Q: What does ML-DFT-r2SCAN give for BeYScTe4(111) (space group P2/m, #10)?
A: The ionization potential is 5.29 eV.

Task: estimate the ML-DFT-r2SCAN result for Th3GeO8(111) (space group Pm-3m, #221).
Answer: ionization potential 6.32 eV

Q: What does ML-DFT-r2SCAN give for Cu3Mo2O9(101) (space group Pnma, #62)?
A: The ionization potential is 6.91 eV.

Task: estimate the ML-DFT-r2SCAN result for LiZn2AlS4(010) (space group Pmn2_1, #31).
Answer: ionization potential 6.55 eV

Q: What does ML-r2SCAN+rVV10 give for the (11-1) surface of B2N2Se (space group P1)?
A: The ionization potential is 5.49 eV.

Task: estimate the ML-DFT-r2SCAN result for the (11-22) surface of KY2Al7C7 (space group P-6m2).
Answer: ionization potential 3.35 eV

Task: estimate the ML-r2SCAN+rVV10 result for CdC2Ti2N2H6I2(010) (space group P-1, #2).
Answer: ionization potential 5.16 eV

Task: estimate the ML-r2SCAN+rVV10 result for AlTaO4(010) (space group P2/c, #13).
Answer: ionization potential 7.57 eV

Q: What does ML-DFT-r2SCAN give for AgPbF6(010) (space group P-1, #2)?
A: The ionization potential is 9.24 eV.

Q: What does ML-DFT-r2SCAN give for GeMoO4(110) (space group Cmmm, #65)?
A: The ionization potential is 5.98 eV.

Task: estimate the ML-DFT-r2SCAN result for NiMnO3(0001) (space group R-3, #148).
Answer: ionization potential 5.43 eV

Task: estimate the ML-r2SCAN+U result for the (111) surface of MgFeBr4 (space group C2/m).
Answer: ionization potential 6.19 eV